ML estimates for known or invented materials:

ML-r²SCAN+rVV10 run on SbSe2 (P-3m1) finished: imaginary dielectric function ε2 (interband only) at 1.5 eV = 3.0
ML-DFT (r2SCAN) run on Ca3 N1 (No. 123) finished: imaginary dielectric function ε2 (interband only) at 1.5 eV = 3.9
ML-DFT (r2SCAN) run on Ag2 Ca4 O1 (No. 139) finished: imaginary dielectric function ε2 (interband only) at 1.5 eV = 13
ML-DFT (r2SCAN) run on Sn1 Sr1 Zn2 (No. 62) finished: imaginary dielectric function ε2 (interband only) at 1.5 eV = 26
ML-DFT (r2SCAN) run on Ni3 Si4 Sr2 Zn1 (No. 115) finished: imaginary dielectric function ε2 (interband only) at 1.5 eV = 16
ML-DFT (r2SCAN) run on La2Au6ZnSn (C2/m) finished: imaginary dielectric function ε2 (interband only) at 1.5 eV = 24
ML-DFT (r2SCAN) run on Y3ScBe15Al5Rh24 (F222) finished: imaginary dielectric function ε2 (interband only) at 1.5 eV = 20
ML-DFT (r2SCAN) run on Cu1 Mn1 Zr1 (No. 74) finished: imaginary dielectric function ε2 (interband only) at 1.5 eV = 29